Properties predicted by machine learning for real and hypothetical materials (not calculations):

Calculations on PrMg$_{2}$ (110) on top of tetragonal HfO$_{2}$ (100), lattice match 2 with ML-r2SCAN+rVV10 with HSE06 band edges (remark: this method failed a lab check; 4f levels left out) yield an n-type barrier height of 1.52 eV.

Calculations on Ru$_{7}$B$_{3}$ (0001) on top of Cu$_{2}$CdGeSe$_{4}$ (103) with ML-r2SCAN+rVV10 with HSE06 band edges (remark: this method failed a lab check) yield an n-type barrier height of 0.18 eV.

With ML-r2SCAN+rVV10 with HSE06 band edges, we obtain for YB$_{12}$ (110) on top of LiCl (100) (remark: this method failed a lab check) an n-type barrier height of 4.10 eV.

With ML-r2SCAN+rVV10 with HSE06 band edges, we obtain for V$_{2}$AlC (0001) on top of rhombohedral LaAlO$_{3}$ (11$\bar{2}$0) (remark: this method failed a lab check) an n-type barrier height of 1.02 eV.

With ML-r2SCAN+rVV10 with HSE06 band edges, we obtain for Cmcm CrB(010) on P2/c ScTaO4(110) (remark: this method failed a lab check) an n-type barrier height of 1.73 eV.

Calculations on Hf$_{2}$S (0001) on top of Ca$_{4}$Al$_{6}$O$_{13}$ (100) with ML-r2SCAN+rVV10 with HSE06 band edges (remark: this method failed a lab check) yield an n-type barrier height of 0.90 eV.

Calculations on Zr (10$\bar{1}$1) on top of SiS$_{2}$ (110) with ML-r2SCAN+rVV10 with HSE06 band edges (remark: this method failed a lab check) yield an n-type barrier height of 1.61 eV.

Calculations on Au (100) on top of La$_{2}$Si$_{2}$O$_{7}$ (011) with ML-r2SCAN+rVV10 with HSE06 band edges (remark: this method failed a lab check) yield an n-type barrier height of 4.81 eV.

Calculations on Rh$_{2}$P (110) on top of cubic C (110) with ML-r2SCAN+rVV10 with HSE06 band edges (remark: this method failed a lab check) yield an n-type barrier height of 4.31 eV.

Calculations on Hf (10$\bar{1}$1) on top of Mg$_{2}$PN$_{3}$ (100) with ML-r2SCAN+rVV10 with HSE06 band edges (remark: this method failed a lab check) yield an n-type barrier height of 2.33 eV.

With ML-r2SCAN+rVV10 with HSE06 band edges, we obtain for Fe (110) on top of Ga$_{2}$Te$_{5}$ (121) (remark: this method failed a lab check) an n-type barrier height of 0.70 eV.

With ML-r2SCAN+rVV10 with HSE06 band edges, we obtain for In (110) on top of Zn$_{3}$P$_{2}$ (001) (remark: this method failed a lab check) an n-type barrier height of 0.89 eV.

With ML-r2SCAN+rVV10 with HSE06 band edges, we obtain for In (101) on top of RbLaO$_{2}$ (0001) (remark: this method failed a lab check) an n-type barrier height of 4.11 eV.

Calculations on Pt$_{3}$Si (10$\bar{1}$) on top of Sr$_{2}$GeSe$_{4}$ (100) with ML-r2SCAN+rVV10 with HSE06 band edges (remark: this method failed a lab check) yield an n-type barrier height of 0.98 eV.

Calculations on TbMg (100) on top of ScPtSb (100) with ML-r2SCAN+rVV10 with HSE06 band edges (remark: this method failed a lab check; 4f levels left out) yield an n-type barrier height of 0.77 eV.

Calculations on Fm-3m Pt(100) on P-3m1 Mg3Nb6O11(10-10), fit 2 with ML-r2SCAN+rVV10 with HSE06 band edges (remark: this method failed a lab check) yield an n-type barrier height of 0.83 eV.

With ML-r2SCAN+rVV10 with HSE06 band edges, we obtain for TaC (100) on top of AlInP$_{2}$ (100) [zincblende (110)] (remark: this method failed a lab check) an n-type barrier height of 1.13 eV.

With ML-r2SCAN+rVV10 with HSE06 band edges, we obtain for TmTl (100) on top of Ba$_{2}$ZnO$_{3}$ (001) (remark: this method failed a lab check; 4f levels left out) an n-type barrier height of 0.42 eV.

Calculations on ZrNi$_{3}$ (10$\bar{1}$0) on top of BaSnO$_{3}$ (100) with ML-r2SCAN+rVV10 with HSE06 band edges (remark: this method failed a lab check) yield an n-type barrier height of -0.59 eV.

Calculations on DyH$_{2}$ (111) on top of CaO (100) with ML-r2SCAN+rVV10 with HSE06 band edges (remark: this method failed a lab check; 4f levels left out) yield an n-type barrier height of 1.55 eV.

Calculations on Cu$_{2}$GeTe$_{3}$ (101) on top of HfS$_{2}$ (0001) with ML-r2SCAN+rVV10 with HSE06 band edges (remark: this method failed a lab check) yield an n-type barrier height of 0.28 eV.

With ML-r2SCAN+rVV10 with HSE06 band edges, we obtain for P63/mmc Mg(0001) on P-3m1 ZrS2(0001) (remark: this method failed a lab check) an n-type barrier height of 0.24 eV.

With ML-r2SCAN+rVV10 with HSE06 band edges, we obtain for Y$_{5}$Ge$_{3}$ (0001) on top of SiSe$_{2}$ (010) (remark: this method failed a lab check) an n-type barrier height of 0.98 eV.

With ML-r2SCAN+rVV10 with HSE06 band edges, we obtain for YCu$_{5}$ (10$\bar{1}$0) on top of RbHoS$_{2}$ (10$\bar{1}$1) (remark: this method failed a lab check; 4f levels left out) an n-type barrier height of 0.42 eV.